Estimates for ideal, clean interfaces

Task: estimate the ML-estimated r2SCAN+rVV10 result for a film of P4/nmm InBi(001) on I4/mmm OsAl2(001) (remark: this method failed a lab check: work of separation).
Answer: interfacial work of separation 1.09 J m⁻²

Q: What does ML-estimated r2SCAN+rVV10 give for TiAl(101) on Pd2Si(11−21) (Fe2P structure) (remark: this method has passed no lab check, and failed one on pairs that react)?
A: The interfacial work of separation is 3.47 J m⁻².

Task: estimate the ML-estimated r2SCAN+rVV10 result for P63/mmc Mg(10-10) on Pna21 ZnCl2(010) (remark: this method failed a lab check: work of separation).
Answer: interfacial work of separation 0.8 J m⁻²

Task: estimate the ML-estimated r2SCAN+rVV10 result for a film of P6/mmm HfB2(10-11) on Pmmn Ag3Sn(001).
Answer: interfacial work of separation 2.11 J m⁻²

Q: What does ML-estimated r2SCAN+rVV10 give for P-6m2 LiPd(10-11) on P63/mmc Be(0001)?
A: The interfacial work of separation is 2.86 J m⁻².

Task: estimate the ML-estimated r2SCAN+rVV10 result for a film of Pm-3m TiRu(111) on I4/mmm MoSi2(001).
Answer: interfacial work of separation 4.9 J m⁻²

Task: estimate the ML-estimated r2SCAN+rVV10 result for Im-3m W(100) on I4/mcm Ni2B(211).
Answer: interfacial work of separation 5.7 J m⁻²

Task: estimate the ML-estimated r2SCAN+rVV10 result for a film of P6_3/mmc Ti(10-10) on Fm-3m Co2FeAl(110).
Answer: interfacial work of separation 4.64 J m⁻²

Q: What does ML-estimated r2SCAN+rVV10 give for a film of Fm-3m TaN(100) on P-62m SrP(10-10) (remark: this method failed a lab check: work of separation)?
A: The interfacial work of separation is 1.58 J m⁻².

Task: estimate the ML-estimated r2SCAN+rVV10 result for a film of Pm-3n Nb3Pt(110) on P4/nmm LaOF(100) (remark: this method failed a lab check: work of separation).
Answer: interfacial work of separation 1.92 J m⁻²

Task: estimate the ML-estimated r2SCAN+rVV10 result for P42/nmc ZrO2(101) on P-3m1 HfSe2(0001).
Answer: interfacial work of separation 0.48 J m⁻²

Q: What does ML-estimated r2SCAN+rVV10 give for a film of P6_3/mmc Mg(10-11) on P6_3/mmc MnSb(10-10)?
A: The interfacial work of separation is 1.54 J m⁻².